Machine-learning estimates, not calculations

Nb2B3(010) (Cmcm)/InAs(110) (F-43m) interface by estimated r2SCAN+rVV10 (remark: this method failed a lab check: work of separation) => ideal work of separation (W_sep) 2.6 J/m2
Ti3SiC2(0001) (P6_3/mmc)/LiC(112) (Immm) interface by estimated r2SCAN+rVV10 (remark: this method failed a lab check: work of separation) => ideal work of separation (W_sep) 2.7 J/m2
Fd-3m LaRh2(111) on P21/m V2O5(001) by estimated r2SCAN+rVV10 (remark: this method failed a lab check: work of separation) => ideal work of separation (W_sep) 2.9 J/m2
Pm-3m Ti3AlN(100) on Pnma ZrPtGe(101) by estimated r2SCAN+rVV10 => ideal work of separation (W_sep) 3.4 J/m2
Pmc21 InGaN2(100) [wurtzite (11-20)] on I-4 ZnIn2Se4(001) by estimated r2SCAN+rVV10 => ideal work of separation (W_sep) 1.5 J/m2
Co(0001)/MgB-terminated aluminium diboride-structured MgB2(10−14) interface by estimated r2SCAN+rVV10 (remark: this method has passed no lab check, and failed one on pairs that react) => separation work 3.2 J/m2
Cmcm CaAg(111) on P63/mmc Ti2GaC(0001) by estimated r2SCAN+rVV10 => ideal work of separation (W_sep) 2.3 J/m2
V3S(101) (I-42m)/ZnSnAs2(110) (I-42d) interface by estimated r2SCAN+rVV10 (remark: this method failed a lab check: work of separation) => ideal work of separation (W_sep) 2.3 J/m2
Pt6Si5(001) (P2_1/m)/Bi(01-12) (R-3m) interface by estimated r2SCAN+rVV10 => ideal work of separation (W_sep) 1.6 J/m2
LaGa2(10-11) (P6/mmm)/SrMg(110) (Pm-3m) interface by estimated r2SCAN+rVV10 => ideal work of separation (W_sep) 1.5 J/m2
Ta(110)/W5Si3-structured W5Si3(101) interface by estimated r2SCAN+rVV10 (remark: this method has passed no lab check, and failed one on pairs that react) => separation work 4.8 J/m2
TiSi2(021) (Cmcm)/Rh2P(111) (Fm-3m) interface by estimated r2SCAN+rVV10 => ideal work of separation (W_sep) 3 J/m2
HfIr3(111) (Pm-3m)/WC(10-10) (P-6m2) interface by estimated r2SCAN+rVV10 => ideal work of separation (W_sep) 5.1 J/m2
HfTe3(001) (P2_1/m)/HfB2(11-20) (P6/mmm) interface by estimated r2SCAN+rVV10 => ideal work of separation (W_sep) 1.2 J/m2
ScPt3(111) (Pm-3m)/ScSb(100) (Fm-3m) interface by estimated r2SCAN+rVV10 => ideal work of separation (W_sep) 2.4 J/m2
I41md TaAs(101) on Pnnm PtGe2(110) by estimated r2SCAN+rVV10 => ideal work of separation (W_sep) 1.8 J/m2
Zn(0001)/cuprite-structured Cu2O(111) interface by estimated r2SCAN+rVV10 (remark: this method failed a lab check: a work of adhesion's change between two substrates) => separation work 1.3 J/m2
Cmcm ScGe(111) on P63/mmc Tc(10-11) by estimated r2SCAN+rVV10 => ideal work of separation (W_sep) 4.2 J/m2
TiRu(110) (Pm-3m)/RhSi(100) (P2_13) interface by estimated r2SCAN+rVV10 => ideal work of separation (W_sep) 4.1 J/m2
NiSi(111) (Pnma)/YNiSb(110) (F-43m) interface by estimated r2SCAN+rVV10 (remark: this method failed a lab check: work of separation) => ideal work of separation (W_sep) 2.7 J/m2
Mo3Ge(100) (Pm-3n)/Li(110) (Im-3m) interface by estimated r2SCAN+rVV10 => ideal work of separation (W_sep) 2.2 J/m2
ZnSe(110) (F-43m)/AgAlO2(10-10) (P6_3/mmc) interface by estimated r2SCAN+rVV10 => ideal work of separation (W_sep) 0.6 J/m2
LaGa2(0001) (P6/mmm)/MgPd(111) (Pm-3m) interface by estimated r2SCAN+rVV10 => ideal work of separation (W_sep) 2.9 J/m2
ZrPtGe(001) (Pnma)/BaHI(001) (P4/nmm) interface by estimated r2SCAN+rVV10 (remark: this method failed a lab check: work of separation) => ideal work of separation (W_sep) 0.5 J/m2
Ni2In3(10-10) (P-3m1)/Sr2Sn(001) (Pnma) interface by estimated r2SCAN+rVV10 (remark: this method failed a lab check: work of separation) => ideal work of separation (W_sep) 1.7 J/m2
P63/mmc NiAs(10-10) on Pmmn Ag3Sn(100) by estimated r2SCAN+rVV10 => ideal work of separation (W_sep) 1.3 J/m2
BeS(110) (F-43m)/CaMoO4(101) (I4_1/a) interface by estimated r2SCAN+rVV10 => ideal work of separation (W_sep) 0.8 J/m2
ZrIr3(100) (Pm-3m)/NbN(10-10) (P-6m2) interface by estimated r2SCAN+rVV10 => ideal work of separation (W_sep) 3.3 J/m2
Sr2NBr(0001) (R-3m)/Te(10-10) (P3_121) interface by estimated r2SCAN+rVV10 => ideal work of separation (W_sep) 0.2 J/m2
HfZrO4(001) (P-1) [baddeleyite (001)]/SrMg2As2(0001) (P-3m1) interface by estimated r2SCAN+rVV10 => ideal work of separation (W_sep) 1.6 J/m2
TiB(001) (Pnma)/Ru5Si3(010) (Pbam) interface by estimated r2SCAN+rVV10 => ideal work of separation (W_sep) 4.9 J/m2
CeO2(111) (Fm-3m)/BiO2(111) (C2/c) interface by estimated r2SCAN+rVV10 => ideal work of separation (W_sep) 1.7 J/m2